Estimates, from a fitted model

Columns: ML-estimated E_g [electron-volts]; ML-estimated formation enthalpy [eV per atom]; ML-estimated Debye temperature θ_D [kelvins]; ML-estimated volume per atom [Å³ per atom]; ML-estimated thermal conductivity [W/(cm K)]
Br15Rh3Sn4Te: 1.67 -0.72 134 31 0.0072
InAs0.46Sb0.54: 0.11 -0.20 221 31 0.075
LiCdAs: 0.60 -0.55 299 20 0.044
F2 (P63/mmc): 6.33 -0.22 156 15.1 0.025
AuCrO0.05S1.95: 1.61 -0.63 220 18.7 0.024
SbI3Cl7.84Br0.16: 1.79 -0.49 121 32 0.0073
K0.06Cs0.94Rb0.9Cl3: 3.48 -1.87 126 36 0.0059
Ba0.8Ca0.2Cu3O4: 1.07 -1.34 318 14.3 0.032